Estimates, from a fitted model

# ML-estimated bandgap [eV]; ML-estimated static relative permittivity; ML-estimated rigidity modulus [gigapascals]; ML-estimated formation enthalpy [eV/atom]; ML-estimated bulk modulus [GPa]
Ag$_2$CdSnS$_{2.74}$Se$_{1.26}$, 1.6 9.8 14.3 -0.41 48.9
LiCd3AsS6, 2.5 10.7 17.1 -0.66 38.4
CsHfAgS$_3$ (No. 63), 2.0 25.3 20.3 -1.38 36.4
YCl$_{2.25}$Br$_{0.75}$, 5.7 6.4 9.1 -2.53 18.8
ZnCuIrSe$_4$, 0.61 14.2 29.9 -0.45 82
LiCd$_2$S$_4$, 2.3 12.3 18.2 -0.74 47.5
Dy$_4$Se$_3$S$_4$, 1.6 16.2 30.5 -2.10 66
Gd$_2$GeB$_{1.98}$Y$_{0.02}$O$_8$, 6.1 11.7 79 -3.09 173
CsTbHgO$_3$, 3.3 11.9 24.2 -2.18 64
H2PtBr6, 1.7 5.5 6.7 -0.38 12.7
VFeBiO$_5$, 1.6 23.0 37.6 -1.89 68
RbNdS4, 2.4 9.8 20.4 -1.47 40.9
NaMgP, 1.9 12.6 26.4 -0.77 42.5
Dy$_4$Ga$_{0.7}$In$_{0.3}$SbS$_9$, 2.1 18.6 30.6 -1.71 66
K$_2$SrGeSe$_4$, 2.7 9.5 12.5 -1.33 23.0
LiCrGe2Te6 (P21/c), 0.22 15.7 13.4 -0.36 29.0